Estimated by a model fitted to DFT

YGa2(11-20)/Na2Se(111) interface
functional: ML-predicted r2SCAN+rVV10
remark: this method failed a lab check: work of separation
work of separation (WoS): 0.7 J m-2